Estimates for ideal, clean interfaces

Q: What does ML-r²SCAN+rVV10 give for cubic TiC(100)/tetragonal FeGa3(101) (remark: this method failed a lab check: work of separation)?
A: The work of separation W_sep is 2.13 J/m².

Q: What does ML-r²SCAN+rVV10 give for monoclinic LaNbO4(110)/tetragonal MgSb2O6(001)?
A: The work of separation W_sep is 1.28 J/m².

Task: estimate the ML-r²SCAN+rVV10 result for tetragonal NbPd3(101)/rhombohedral Ba2PCl(0001) (remark: this method failed a lab check: work of separation).
Answer: work of separation W_sep 0.98 J/m²

Task: estimate the ML-r²SCAN+rVV10 result for Fm-3m Cu(100) on P6/mmm HfB2(11-20).
Answer: work of separation W_sep 3.83 J/m²

Task: estimate the ML-r²SCAN+rVV10 result for cubic NaBr(110)/cubic LiH(100).
Answer: work of separation W_sep 0.24 J/m²

Q: What does ML-r²SCAN+rVV10 give for Pnnm Pd2B(110) on P42/mnm RuO2(100)?
A: The work of separation W_sep is 1.35 J/m².

Q: What does ML-r²SCAN+rVV10 give for cubic Co2MnSi(211)/cubic ScPd3(100)?
A: The work of separation W_sep is 3.76 J/m².

Task: estimate the ML-r²SCAN+rVV10 result for Na(110) on ZrSi2(001) (C49 structure) (remark: this method has passed no lab check, and failed one on pairs that react).
Answer: work of separation W_sep 1.05 J/m²

Q: What does ML-r²SCAN+rVV10 give for hexagonal ZrTe(11-20)/cubic LaCd(100)?
A: The work of separation W_sep is 1.69 J/m².

Task: estimate the ML-r²SCAN+rVV10 result for cubic LaRu2(100)/TaN(10-10) [P-6m2].
Answer: work of separation W_sep 2.59 J/m²

Task: estimate the ML-r²SCAN+rVV10 result for orthorhombic V2B3(010)/cubic RhSi(100).
Answer: work of separation W_sep 4.01 J/m²

Task: estimate the ML-r²SCAN+rVV10 result for orthorhombic SrBi2Ta2O9(100)/cubic MgAl2O4(110).
Answer: work of separation W_sep 2.11 J/m²